Within ML-r2SCAN+rVV10 with HSE06 band edges, a FeCo(110) contact on PbS(100) (remark: this method failed a lab check) is found to have an electron Schottky barrier of -0.10 eV.

A (001) slab of AgBiCr2O8 (I-4, no. 82) was studied in ML-r2SCAN, where its E_vac − E_VBM equals 7.19 eV.

Within ML-r2SCAN, Th2AlSi (Amm2) is found to have a bulk elastic modulus of 84 GPa.

Zr2TaAu (Pmm2, no. 25) was studied in ML-r2SCAN, where its plasma frequency equals 4.05 eV.

Within ML-r2SCAN, the (106) surface of TmNiAl (Amm2) is found to have a surface energy γ of 1.61 J m-2.

LiCaLaTeO6 (Pc, no. 7) was studied in ML-r2SCAN, where its estimated band-gap energy equals 4.39 eV.

Within ML-r2SCAN, non-crystalline Si0.62Ta0.38O1.358N0.555 (remark: a learned potential made the glass) is found to have an estimated band gap Eg including band-tail states of 2.48 eV.

Within ML-HSE06 + SOC, GaAs/In0.6875Al0.125Ga0.1875As on InP(001) (remark: this method failed a lab check) is found to have an Ev(first layer) - Ev(second layer) of 0.18 eV.

C10H7N3 (C2/c, no. 15) was studied in ML-r2SCAN+rVV10, where its estimated band-gap energy equals 2.75 eV.

Zr3Nb2In10Cu5 (P2_1/m, no. 11) was studied in ML-r2SCAN, where its plasma frequency equals 2.42 eV.

Ag2PbSe3 (Cc) was studied in ML-r2SCAN, where its estimated band-gap energy equals 0.00 eV.

The (010) surface of MgGa2GeP4 (Pmn21) was studied in ML-r2SCAN, where its surface energy γ equals 0.69 J m-2.

Within ML-r2SCAN, the (100) surface of AlO (P41212) (from the bulk band edges) is found to have an E_vac − E_VBM of 5.78 eV.

Within ML-r2SCAN+rVV10 with HSE06 band edges, the Ba3P2O8(0001)/Si(110) interface, fit 3 is found to have an Ev(film) - Ev(substrate) of -0.65 eV.

Pt3Sn(111) on Ti-ended CaTiO3(010) (orthorhombic perovskite structure) was studied in ML-r2SCAN+rVV10 with HSE06 band edges, where its electron Schottky barrier equals 0.89 eV.

Within ML-HSE06 + SOC, AlAs0.8125P0.1875/MgS0.5625Te0.4375 on InP(110) (remark: this method failed a lab check) is found to have an Ev(first layer) - Ev(second layer) of 0.70 eV.

Na18AgTi17O36 (Amm2, no. 38) was studied in ML-r2SCAN, where its modulus of rigidity equals 71 GPa.

Within ML-r2SCAN, a Ta3Bi electrode on a-SiO2 (remark: a learned potential made the glass; this method failed a lab check) is found to have a metal gate effective work function of 4.24 eV.

A (100) slab of VRuAs (Pnma, no. 62) was studied in ML-r2SCAN, where its electron work function equals 3.92 eV.

Within ML-r2SCAN, Zn7Ge5 (C2/m, no. 12) is found to have an estimated band-gap energy of 0.00 eV.

Within ML-r2SCAN, a (110) slab of Th4ScGe4WN14 (P1, no. 1) is found to have a surface energy γ of 1.33 J m-2.

Within ML-DD-RSH-CAM, interstitial O in Pr9Gd3SiO20 (P-42m) (remark: further charges may be stable; 4f levels left out) is found to have a (−/0) level relative to the valence band maximum of 2.68 eV.

Within ML-r2SCAN+rVV10, TeOBr3 (P4_2/mnm, no. 136) is found to have a mh* of 1.38 m0.

C13H5F5O2 (P2_1, no. 4) was studied in ML-r2SCAN+rVV10, where its bulk elastic modulus equals 13.2 GPa.

Within ML-r2SCAN and r2SCAN+rVV10, SbB2O3F3 (Cm) is found to have a static relative permittivity of 8.1.

NaLaScSbO6 (Pc, no. 7) was studied in ML-r2SCAN, where its static relative permittivity equals 20.0.

a-Fe57B36Hf7 was studied in ML-r2SCAN (remark: a learned potential made the glass), where its energy of formation ΔEf equals -0.09 eV/atom.

C2H7O8PSr (P2_1/c, no. 14) was studied in ML-HSE06, where its estimated band-gap energy equals 6.86 eV.

Within ML-HSE06, Ca(HCrO4)2 (P-1) is found to have an estimated band-gap energy of 4.03 eV.

W2O5(SeO4) (P-1, no. 2) was studied in ML-r2SCAN, where its high-frequency dielectric constant ε∞ (r2SCAN) equals 4.82.

The As–Ba exchange defect in BaAs2 (P2_1/m, no. 11) (charge: 0) was studied in ML-r2SCAN+rVV10, where its E_f (close antisite pair) equals 3.71 eV.

the Pd host with Be solute at T = 500 K was studied in ML-r2SCAN, where its segregation free energy at grain boundaries (ΔF_seg) equals -0.54 eV.